Estimates, from a fitted model

Columns: ML-estimated energy gap [eV]; ML-estimated volume per atom [Å³/atom]
Mg₁.₈Cd₁.₂Se₃O₁₀ is 5.06 13.27
Mn₂Te₄Sn is 0.58 29.4
Lu₀.₆₈Pr₀.₃₂VO₄ is 3.48 13.59
Bi5.6In1.4Te10 is 0.24 33.2
BaSm₁.₄₆Y₀.₅₄S₄ is 2.57 26.1
Zn0.93Hg0.07Se is 2.16 23.0
La₅Zn₄RbS₁₂ is 2.87 23.4
Bi1.25In0.75Te2Se is 0.43 31.0
H₂Nb₄S₄O₁₉ is 3.49 13.17
Ca₃Al₂.₇Ga₀.₃N₅ is 3.71 13.32
NiSr₃Ge₂O₈ (P2₁/c) is 3.70 14.04
Y₄Sr₂Te₈As₂S₅ is 1.09 27.9
Mg2AgGaSe4 is 2.45 25.2
Ga₀.₉₅Ag₀.₀₅As is 1.26 22.7
CuSm₀.₄Eu₀.₆O₂ (R-3m) is 2.30 16.15
RbZn₀.₁SbHg₀.₉Se₃ is 1.66 30.8